These calculated values have been blurred a little, so none is exact.

The table lists the approximate r2SCAN E(solute at interface) − E(solute in bulk Si0.75Ge0.25) for interfacial Li_i in Si0.75Ge0.25/Si(001) (1.69×10¹⁴ atoms/cm²) (remark: the alloy is an ordered stand-in) as 0.05 eV.
Property: electron barrier height shift; system: the arsenic impurity in a cavity of the amorphous Ti0.50(Si,Ge)0.50 overlayer at its contact with the Si0.5Ge0.5 substrate (site 2, neighbouring 2 Ti, 2 Ge and 3 Si, sample 5); approximate HSE06+SOC value: -0.09 eV.
Result for Al0.25Ga0.75N/Al0.4375Ga0.5625N on GaN(0001), approximate HSE06+SOC level, conduction band offset E_c(Al0.4375Ga0.5625N) − E_c(Al0.25Ga0.75N): 0.17 eV.
Result for Cu(111) on ZnF2(110) (rutile structure), approximate r2SCAN+rVV10 with HSE06 band edges level, electron Schottky barrier: 1.46 eV.
Based on approximate r2SCAN+rVV10 with HSE06 band edges, the valence band offset E_v(MgBr2) − E_v(BN) for the BN/MgBr2 vdW heterojunction (remark: this method failed a lab check: barrier for holes) is estimated at about -1.56 eV.
